Estimated by a model fitted to DFT

Compound; Theory; Remark; Work of separation [J/m²]
orthorhombic NiGe(101)/perovskite GdGaO3(100) interface; ML-r²SCAN+rVV10; this method failed a lab check: work of separation; 1.52
tetragonal MnIr(112)/rhombohedral Al6Ge5(10-11) interface; ML-r²SCAN+rVV10; this method failed a lab check: work of separation; 3.26